# Predictions of a model fitted to DFT for known or invented materials (not calculations)

We ran ML-r²SCAN on VPt/ZnSe(001) and found that its specific interface energy γ_i is 1.18 J/m^2.

We ran ML-r2SCAN with HSE06 band edges on F on P's site in YZnPO (R-3m) (remark: further charges may be stable) and found that its (-1/0) thermodynamic transition level above the valence band edge is 1.54 eV.